Approximate values from a learned model for possibly hypothetical materials (not first-principles results).

β-Al$_{0.75}$In$_{0.25}$GaO$_{3}$/β-Al$_{0.5}$In$_{0.25}$Ga$_{1.25}$O$_{3}$ heterojunction on β-Al$_{0.75}$Ga$_{1.25}$O$_{3}$(010); an ML model of a dielectric-dependent hybrid + SOC (remark: this method failed a lab check); valence band offset of the first layer with respect to the second layer -0.08 eV
KSbO$_{3}$/BaTiO$_{3}$ heterojunction on BaTi$_{0.25}$Ge$_{0.75}$O$_{3}$(001); an ML model of a dielectric-dependent hybrid + SOC (remark: this method failed a lab check); valence band offset of the first layer with respect to the second layer -0.67 eV